Machine-learning estimates, not calculations

body-centered cubic W(111)/face-centered cubic Al(111) stack
functional: surrogate r2SCAN+rVV10
work of separation: 4.28 J/m²

hexagonal SrCuAs(11-20)/orthorhombic GeS(100) stack
functional: surrogate r2SCAN+rVV10
work of separation: 0.78 J/m²

P63/mmc Ti2GaN(0001) on Cmce Bi2TeO6(110)
functional: surrogate r2SCAN+rVV10
remark: this method failed a lab check: work of separation
work of separation: 6.61 J/m²

cubic KCl(110)/rhombohedral RbNdS2(10-14) stack
functional: surrogate r2SCAN+rVV10
work of separation: 0.36 J/m²

cubic MgAu(100)/monoclinic ZrO2(110) stack
functional: surrogate r2SCAN+rVV10
remark: this method failed a lab check: work of separation
work of separation: 1.42 J/m²

hexagonal Ti2InN(0001)/orthorhombic perovskite YScO3(110) stack
functional: surrogate r2SCAN+rVV10
remark: this method failed a lab check: work of separation
work of separation: 2.16 J/m²

trigonal CaMg2Sb2(0001)/rhombohedral Th3N4(0001) stack
functional: surrogate r2SCAN+rVV10
work of separation: 1.23 J/m²

Ir(001)/HfC(001) interface
functional: surrogate r2SCAN+rVV10
remark: this method has passed no lab check, and failed one on pairs that react
work of separation: 4.12 J/m²

chalcopyrite CuAlTe2(001)/cubic BaSnO3(100) stack
functional: surrogate r2SCAN+rVV10
work of separation: 0.59 J/m²

orthorhombic Cu2SnTe3(101)/hexagonal Si3N4(0001) stack
functional: surrogate r2SCAN+rVV10
remark: this method failed a lab check: work of separation
work of separation: 1.31 J/m²

cubic ZnS(110)/monoclinic Cu2SnS3(010) stack
functional: surrogate r2SCAN+rVV10
work of separation: 1.32 J/m²

orthorhombic Nb3B4(001)/cubic SrS(100) stack
functional: surrogate r2SCAN+rVV10
remark: this method failed a lab check: work of separation
work of separation: 0.98 J/m²

hexagonal MoP(10-11)/tetragonal TiAlN2(110) [rock salt (100)] stack
functional: surrogate r2SCAN+rVV10
work of separation: 2.17 J/m²

orthorhombic Cu2GeTe3(121)/β-Ta2N(11-2-1) stack
functional: surrogate r2SCAN+rVV10
work of separation: 2.43 J/m²

Fm-3m ThN(100) on Pa-3 MgSe2(110)
functional: surrogate r2SCAN+rVV10
remark: this method failed a lab check: work of separation
work of separation: 2.44 J/m²

Im-3m Ta(111) on P63/mmc Co(10-11)
functional: surrogate r2SCAN+rVV10
work of separation: 4.3 J/m²

orthorhombic Ir2Si(001)/monoclinic Nb6C5(11-1) stack
functional: surrogate r2SCAN+rVV10
work of separation: 4.47 J/m²

bct In(110)/SnSe(010) (Cmcm) stack
functional: surrogate r2SCAN+rVV10
remark: this method failed a lab check: work of separation
work of separation: 0.54 J/m²

cubic GaP(100)/tetragonal AgLaOS(102) stack
functional: surrogate r2SCAN+rVV10
work of separation: 1.07 J/m²

Cu3Au(111) on AlN(11−20) (wurtzite structure)
functional: surrogate r2SCAN+rVV10
remark: this method failed its lab check
work of separation: 1.63 J/m²

anti-ThCr2Si2-type Gd2BiO2(001)/cubic HfO2(110) stack
functional: surrogate r2SCAN+rVV10
remark: this method failed a lab check: work of separation
work of separation: 2.13 J/m²

F-43m GaAs(110) on Cmcm TlI(111)
functional: surrogate r2SCAN+rVV10
work of separation: 0.53 J/m²

hexagonal CrSi2(10-10)/cubic CdSe(110) stack
functional: surrogate r2SCAN+rVV10
work of separation: 1.59 J/m²

P21/m TaSe3(001) on I4/m Nb5Te4(100)
functional: surrogate r2SCAN+rVV10
work of separation: 0.94 J/m²